The following values are all machine-learning estimates of the named functional's results, rather than calculations or measurements. Some random noise has been added.

The estimated HSE06 prediction for the neutral-pair binding energy of a defect pair in BN (F-43m) with an extra O atom between lattice sites next to one B atom in an interstitial position is about 3.8 eV.
This section concerns one Br atom in place of a host Ge atom and the Co interstitial in adjacent positions in the SiGe (F-43m) lattice, whose neutral complex binding energy in estimated HSE06 is 2.0 eV.
Estimated r2SCAN puts the best-site segregation energy for Sb on a host lattice site at the boundary between Si(110) and a film of NiP (remark: an idealized interface) at about -0.4 eV.
For Ga occupying one Si site in the first coordination shell of the Hf monovacancy in HfSiO4 (I41/amd), estimated HSE06 gives the binding energy (neutral pair relative to its separate neutral parts, positive if bound) as -0.1 eV.
For the binding energy (separated minus paired, all defects neutral) for the 1NN complex of substitutional Sr on the Si site with the C_i defect in SiGe, ordered as zinc blende (the real alloy is random), the estimated HSE06 value is about 1.23 eV.
The predicted binding energy (energy released when two neutral defects form a neutral pair) for the 1NN complex of Ca at a site normally held by Ge with Pt occupying one Si site in SiGe (F-43m), using estimated HSE06, is about 1.7 eV.
Estimated HSE06 puts the pairing energy (isolated neutral defects minus neutral pair, positive if bound) for silicon containing Ni occupying one Si site and one S atom in an interstitial position as nearest neighbours at 1.5 eV.
[estimated HSE06] The binding energy (drop in energy from two distant neutral defects to one neutral pair) for the 1NN complex of a single Sn atom replacing Si with a single Fe atom replacing Si in SiGe (F-43m) is 0.3 eV.
Estimated r2SCAN relaxed separation work (lower of the values for leaving the impurity on the film or on the substrate) for the Li(110)-on-Nb-ended NbB2(0001) (aluminium diboride structure) interface carrying a sheet density of 8.4e14 H atoms per cm² (remark: not checked against measurements): 1.7 J/m².
At the estimated HSE06 level, the defect-defect binding energy for the 1NN complex of substitutional Y with Mn at an interstitial site in Si (Fd-3m) (remark: all defects neutral) is 2.04 eV.
The estimated HSE06 value of the pairwise binding energy for ZrSiO4 (I41/amd) containing F at a site normally held by O and the As-on-O substitution as nearest neighbours (remark: all defects neutral) is 3.20 eV.
In the case of the CuPd(110)/HfO2(101) (tetragonal zirconia structure) interface with C at 0.21 monolayer coverage (remark: not checked against measurements), the relaxed work of separation (cost per unit area of detaching the film, with the impurity on the more favourable face) from estimated r2SCAN is 0.7 J/m².
